Surrogate-model predictions

A F_i interstitial beside a V_Se vacancy in zinc-blende ZnSe in F-43m was studied in ML-HSE06, where its pair binding energy at total charge -1 equals 0.82 eV.
Within estimated HSE06, an extra, interstitial H atom beside La at a Mg site in rock-salt MgO (remark: shallow levels aren't counted) is found to have a +2/0 charge-state transition energy above the VBM of 4.2 eV.